Machine-learning estimates, not calculations

{"formula": "Zr₅Al₃C(0001) (P6₃/mcm) on top of GaAs(111)A (F-43m)", "xc": "ML-estimated r2SCAN+rVV10", "remark": "this method failed a lab check: work of separation", "interfacial work of separation [J m-2]": 2.87}